# Learned estimates of DFT results for known or invented materials (not calculations)

Task: estimate the ML-r2SCAN meta-GGA result for Ni3Ag2 [P6_3/mmc].
Answer: plasma frequency 5.38 eV